Estimates, from a fitted model

Table. ML-estimated band gap [electron volts].
Li0.45Cu1.55ZnSnS4 = 1.62
Bi0.46Sb1.54Se2.3S0.7 = 1.04
Ba2Zn0.08Cd0.12B2S5.2 = 3.42
Sr0.1Pb0.9Se = 0.43
Sr2Ca2V5CrO18 = 2.22
Rb3ZnBr5 = 5.42
YVPbS5 = 1.32
Te2Mo3Br4Se7F6 = 1.63
ZnAl0.2Sc0.8AsSe = 1.26
B1.9Al0.1O3 = 6.64
CaCo4In2Ge4 [I-42m] = 0.22
B2Mo(NiO2)6 = 2.52
LaSc5Ti2Fe2O16 = 2.24
Cs2RbTbCl6 [Fm-3m] = 6.66
CsCu0.08Cd0.92Br3 = 2.97
Cd4GeS5.95O0.05Co0.005 = 2.52
Mg3As1.66P0.34 = 1.62
KCdAs = 0.43
YTa0.8Nb0.2O4 = 4.61
Ag6AsS5Cl = 1.48
Ge0.9Sn0.1Sb4Te7 = 0.37
SbSeCl = 1.96
ScIO = 3.38
Tl2SeBr6 = 2.04